Surrogate-model predictions

{"formula": "zinc-blende BAs", "case": "1NN complex of the As-on-B substitution with the Sr_B substitutional defect", "xc": "estimated HSE06", "reaction energy gain for As_B(+2) + Sr_B(0) → As_B–Sr_B(+2) [eV]": 0.42}
{"formula": "zircon-type HfSiO4", "case": "Cu on Si's site next to Ga on Si's site", "xc": "ML-HSE06", "binding energy (positive if they attract) (Cu_Si(-2) + Ga_Si(-1) → Cu_Si–Ga_Si(-3)) [eV]": -0.48}
{"formula": "diamond-cubic Ge", "sg": "Fd-3m", "case": "one Fe atom in an interstitial position directly beside the N interstitial", "xc": "ML-HSE06", "binding energy with pair and constituents neutral [eV]": 1.15}
{"formula": "monoclinic ZrO2", "case": "extra N atom between lattice sites immediately neighbouring the Nb_Zr substitutional defect", "xc": "surrogate HSE06", "energy gain upon Nb_Zr(0) + N_i(-2) → Nb_Zr–N_i(-2) [eV]": 0.35}
{"formula": "fluorite CaF2", "case": "Re at a site normally held by Ca directly beside one As atom in place of a host F atom", "xc": "ML-predicted HSE06", "fixed-charge binding energy for As_F(+3) + Re_Ca(+3) → As_F–Re_Ca(+6) [eV]": -1.33}
{"formula": "Hf0.5Zr0.5O2 in hafnia's polar orthorhombic form, with Hf and Zr in alternate (001) planes", "case": "Al_Hf-Zn_Zr pair", "xc": "ML-HSE06", "binding energy (Fermi level at mid-gap) [eV]": 0.01}
{"formula": "β-Ga2O3", "case": "Cd at a site normally held by Ga and Ca occupying one Ga site on neighbouring sites", "xc": "estimated HSE06", "Fermi-level-dependent binding energy at the host's own trapped hole's level [eV]": 0.16}
{"formula": "monoclinic HfO2", "case": "substitutional Te on the O site immediately neighbouring N substituting for O", "xc": "estimated HSE06", "binding energy (attraction positive) for N_O(+3) + Te_O(+2) → N_O–Te_O(+5) [eV]": 1.75}